Estimates for ideal, clean interfaces

* Pb(001) on C-ended WC(0001) (tungsten carbide structure): estimated r²SCAN+rVV10 (remark: this method has passed no lab check, and failed one on pairs that react) work of separation W_sep 2.15 J/m^2
* Au(111)/Ti2C(100): estimated r²SCAN+rVV10 work of separation W_sep 2.75 J/m^2
* Mo-terminated Mo3Si(110) (A15 structure)–CuZn(110) interface: estimated r²SCAN+rVV10 (remark: this method has passed no lab check, and failed one on pairs that react) work of separation W_sep 4.1 J/m^2
* rock-salt NbN(100)/Rh2P(110): estimated r²SCAN+rVV10 work of separation W_sep 2.52 J/m^2
* P-6m2 WN(10-12) on Fm-3m ScSe(100): estimated r²SCAN+rVV10 work of separation W_sep 2.47 J/m^2
* WB(112)/Mo2N(001): estimated r²SCAN+rVV10 work of separation W_sep 4.24 J/m^2
* Pm-3m ThTe(100) on Pnma Co2Si(001): estimated r²SCAN+rVV10 work of separation W_sep 4.29 J/m^2
* MgAg(110)/AlP(100): estimated r²SCAN+rVV10 (remark: this method failed a lab check: work of separation) work of separation W_sep 1.34 J/m^2
* NbB2(10-11)/K2O(111): estimated r²SCAN+rVV10 (remark: this method failed a lab check: work of separation) work of separation W_sep 0.57 J/m^2
* C2/m As2Te3(100) on P63mc ZnO(10-10): estimated r²SCAN+rVV10 work of separation W_sep 0.36 J/m^2
* Mg(0001)/RbTbSe2(10-14): estimated r²SCAN+rVV10 (remark: this method failed a lab check: work of separation) work of separation W_sep 0.44 J/m^2
* SiO2(100) (rutile structure)–Fe(110) interface: estimated r²SCAN+rVV10 (remark: this method failed a lab check: a work of adhesion's change between two substrates) work of separation W_sep 0.87 J/m^2
* Rh(111) on VSi2(0001) (C40 structure): estimated r²SCAN+rVV10 (remark: this method has passed no lab check, and failed one on pairs that react) work of separation W_sep 4.84 J/m^2
* TaSb2(001)/VH2(110): estimated r²SCAN+rVV10 work of separation W_sep 2.74 J/m^2
* HfW2(100)/ScB2(11-20): estimated r²SCAN+rVV10 work of separation W_sep 5.46 J/m^2
* P21/m Nb2Se3(10-1) on P-3m1 PtSe2(0001): estimated r²SCAN+rVV10 work of separation W_sep 0.35 J/m^2
* ZrRu(111)/Pt2Te3(0001): estimated r²SCAN+rVV10 work of separation W_sep 2.33 J/m^2
* tetragonal MoO2(100)/TaTe2(20-1): estimated r²SCAN+rVV10 work of separation W_sep 0.35 J/m^2
* I-42m V3S(110) on Cmce P(010): estimated r²SCAN+rVV10 (remark: this method failed a lab check: work of separation) work of separation W_sep 1.87 J/m^2
* ZrGe2(010)/BaMoO4(112): estimated r²SCAN+rVV10 (remark: this method failed a lab check: work of separation) work of separation W_sep 1.41 J/m^2
* InP(100)/FeAs2(101): estimated r²SCAN+rVV10 work of separation W_sep 2.02 J/m^2
* Fm-3m Co(111) on I4/mmm La2BiO2(103): estimated r²SCAN+rVV10 work of separation W_sep 1.74 J/m^2
* CoPt(101)/NbSb2(10-1): estimated r²SCAN+rVV10 work of separation W_sep 2.17 J/m^2
* LaNi2(110)/Ag(100): estimated r²SCAN+rVV10 work of separation W_sep 2.25 J/m^2
* Ni(100)/GaSb(100): estimated r²SCAN+rVV10 (remark: this method failed a lab check: work of separation) work of separation W_sep 2.62 J/m^2
* P63/mmc Zr(10-11) on P4/mmm NbRu(111): estimated r²SCAN+rVV10 work of separation W_sep 4.56 J/m^2
* Ni3P(110)/PbBrF(001): estimated r²SCAN+rVV10 (remark: this method failed a lab check: work of separation) work of separation W_sep 0.49 J/m^2
* HfMo2(100)/BaMoO3(100): estimated r²SCAN+rVV10 work of separation W_sep 3.46 J/m^2
* CaTiO3(010)/Mg3Sb2(0001): estimated r²SCAN+rVV10 work of separation W_sep 1.4 J/m^2
* Sr(10-11)/CuAl2(110): estimated r²SCAN+rVV10 work of separation W_sep 1.8 J/m^2
* β-Co(110)/NiMnSb(100): estimated r²SCAN+rVV10 work of separation W_sep 3.89 J/m^2
* MgB4(001)/BeO(10-10): estimated r²SCAN+rVV10 work of separation W_sep 1.38 J/m^2